Formula	Symmetry	System	Functional	Remark	Result
amorphous 62HfO2-20MgO-18TiO2 (mol%)	-	-	ML-r²SCAN+rVV10	a learned potential made the glass	material density 7.6 g cm⁻³
amorphous 93P2O5-7Y2O3 (mol%)	-	-	ML-r2SCAN	a learned potential made the glass	static dielectric constant 5.5
InAs/In0.1875Al0.8125As0.125Sb0.875 heterojunction, (001) orientation, at the in-plane lattice constant of InAs	-	-	ML-HSE06 + spin-orbit coupling	this method failed a lab check	CBO (second layer − the first layer) 1.4 eV
Y3Ta	Pnma	Ta and Y on each other's sites, charge: 0	ML-r2SCAN	-	site-exchange energy for two neighboring atoms 1.8 eV
hexagonal ZnO(10-10)/tetragonal CuGaSe2(101) stack, coincidence cell 2	-	-	ML-r²SCAN+rVV10 with HSE06 band edges	-	VBO (film − the substrate) -1.7 eV
tetragonal Si3Ge(110) [diamond structure (100)]/trigonal CaMg2Sb2(0001) stack	-	-	ML-r²SCAN+rVV10 with HSE06 band edges	-	VBO (film − the substrate) 0.0 eV
amorphous 49.3Ta2O5-40.3SrO-10.4SiO2 (mol%)	-	-	ML-r²SCAN+rVV10	a learned potential made the glass	formation energy per atom -3.2 eV per atom
In0.0625Al0.5625Ga0.375As/MgS0.5625Se0.3125Te0.125 heterojunction, (001) orientation, at the in-plane lattice constant of AlAs0.5P0.5	-	-	ML-HSE06 + spin-orbit coupling	this method failed a lab check	VBO (first layer − the second layer) 1.3 eV